Learned estimates of DFT results (not first-principles results):

Calculations on HgH13C9Br2N9 in C2/c with ML-r2SCAN+rVV10 yield an electron density of states mass of 3.9 m_e.
With ML-r2SCAN, we obtain for Sr(OH)Br in P63mc an electron density of states mass of 0.37 m_e.
Calculations on ZnBeGe2N4 in I-4 with ML-r2SCAN yield an electron density of states mass of 0.28 m_e.
Calculations on Ba12Bi4PN3 in No. 229 with ML-r2SCAN+rVV10 yield an electron density of states mass of 0.49 m_e.